Approximate values from a learned model for real and hypothetical materials.

ML-r²SCAN run on ZrTiC2 (I41/amd, #141) finished: formation energy = -0.9 eV/atom
ML-r²SCAN run on PdPt5Zn2 (Pbam), Pt and Zn on each other's sites, charge: 0 finished: energy to exchange two nearby atoms = 0.4 eV
ML-r2SCAN+rVV10 run on non-crystalline Si0.64Li0.19Y0.17O1.63 (remark: a learned potential made the glass) finished: density = 2.9 g/cm³
ML-r²SCAN run on BaB4O7 (P2) finished: static dielectric constant = 9
ML-r2SCAN+rVV10 run on PdGeSe4 (P2/m, #10) finished: bulk modulus = 45 GPa
ML-r2SCAN with HSE06 band edges run on ZrSrO3 (R-3c, #167), Sr interstitial, at the chemical potential limit most favorable to the defect (remark: further charges may be stable) finished: formation energy with Fermi level in mid gap = 2.2 eV
ML-r2SCAN+rVV10 run on Al2SbAs (I-42d), (211) surface finished: surface energy = 1.0 J/m2
ML-HSE06 run on Ca2Co2Ag3AuF16 (P-1) finished: electronic permittivity = 3.0
ML-r2SCAN+rVV10 run on SnAuLa2 (R3m, #160) finished: shear modulus = 22 GPa
ML-r²SCAN run on Ru2VNb5 (I4/mmm, #139) finished: shear modulus = 84 GPa
ML-r²SCAN run on rocksalt CuO, (110) face, from the bulk band edges finished: ionization potential = 5.4 eV
ML-r2SCAN with HSE06 band edges run on BaTeO3 (P21/m, #11), N at the O position (remark: further charges may be stable) finished: transition level above valence band (0/-1) = 1.8 eV
ML-r2SCAN with HSE06's shift run on non-crystalline Mg0.73Hf0.22Al0.05O1.245 (remark: a learned potential made the glass; this method failed a lab check) finished: predicted Tauc gap = 5.1 eV
ML-r²SCAN run on NiSrGe2 (Cmcm, #63) finished: plasma frequency = 4.5 eV
ML-r²SCAN run on AgV3Nb2 (R-3m, #166) finished: shear modulus = 55 GPa
ML-r²SCAN run on amorphous Si58Hf32Ge10 oxide (remark: a learned potential made the glass) finished: static dielectric constant = 6.9
ML-r²SCAN run on amorphous SiO2/HfO2 with an oxide layer of Sr (remark: a learned potential made the glass; this method failed a lab check; the HfO2 is largely crystalline) finished: threshold shift = -1.15 V
ML-r²SCAN run on Pt2Si/4H-SiC(000-1) Schottky contact finished: interface energy = 1.3 J/m²
ML-r2SCAN+rVV10 run on RbLiN2H4 (Pnma, #62) (remark: without LO-TO splitting) finished: highest zone-center phonon = 3507 cm-1
ML-r2SCAN+rVV10 run on CdAlSbSe (Cm) finished: bulk modulus = 53 GPa
ML-r2SCAN+rVV10 run on non-crystalline As19Ge26S55 (remark: a learned potential made the glass) finished: density = 3.2 g/cm³
ML-r²SCAN run on Sr4Al2Si2O11 (C2), Al and Si on each other's sites, charge: 0 finished: energy to exchange two nearby atoms = 1.5 eV
ML-r2SCAN with HSE06 band edges run on BaAg2MgV2O8 (P-3), K on Ba's site (remark: further charges may be stable) finished: transition level above valence band (0/-1) = 0.9 eV
ML-r²SCAN run on Sn6LaCa3P4 (Amm2, #38) finished: plasma frequency = 4.0 eV
ML-PBEsol run on Nd4Hf8In3Ga (P3m1) finished: resistivity at 300 K = 112 μΩ cm
ML-r²SCAN run on Ta2Ni/Ge(110) Schottky contact finished: interface energy = 0.7 J/m²
ML-r²SCAN run on Ni3Al7Mg16 (P4/mmm, #123) finished: bulk modulus = 56 GPa
ML-r²SCAN run on amorphous Nb23Se70S7 (remark: a learned potential made the glass) finished: static dielectric constant = 13
ML-r2SCAN+rVV10 run on SrPd5(10-10) (P6/mmm)/ThP(100) (Fm-3m) stack (remark: this method failed a lab check) finished: work of separation = 3.2 J/m²
ML-r2SCAN with HSE06 band edges run on NbInSr4O8 (P21/c, #14), Sr-site vacancy, at the chemical potential limit most favorable to the defect (remark: further charges may be stable) finished: formation energy with Fermi level in mid gap = 0.7 eV
ML-r2SCAN+rVV10 run on RuSi(100) (P213)/NbFeSb(100) (F-43m) stack (remark: this method failed a lab check) finished: work of separation = 3.7 J/m²
ML-HSE06 + SOC run on GaN/In0.0625Al0.6875Ga0.25N interface on a (10−10) Al0.1875Ga0.8125N substrate (remark: this method failed a lab check) finished: hole barrier from the first layer into the second = 0.4 eV